Properties predicted by machine learning for real and hypothetical materials (not simulated directly)

RuCr<sub>4</sub>W (F-43m) by ML-DFT-r2SCAN → reflectance at 633 nm 66.4 %
GaIrMgC (C2) by ML-DFT-r2SCAN → reflectance at 633 nm 45.3 %
Al<sub>3</sub>PdSn<sub>4</sub> (Pmm2) by ML-DFT-r2SCAN → reflectance at 633 nm 67.7 %
La2Au7 (Pbcn) by ML-DFT-r2SCAN → reflectance at 633 nm 58.3 %
CuBPt2Rh2 (P2/m) by ML-DFT-r2SCAN → reflectance at 633 nm 68.4 %
ordered Mg<sub>2</sub>In<sub>2.5</sub>Al<sub>0.5</sub> (P4/mmm) by ML-DFT-r2SCAN → reflectance at 633 nm 84.7 %
Zn<sub>5</sub>Cu<sub>12</sub>Dy<sub>2</sub> (R-3m) by ML-DFT-r2SCAN → reflectance at 633 nm 78.1 %
AlTa<sub>2</sub>TiN<sub>2</sub> (P6<sub>3</sub>/mmc) by ML-DFT-r2SCAN → reflectance at 633 nm 53.6 %